A fitted model's guesses (not first-principles results).

Ge45Ag14Se21In20 glass
functional: ML-r2SCAN with HSE06's shift
remark: a learned potential made the glass; this method failed a lab check
estimated Tauc gap: 0.27 eV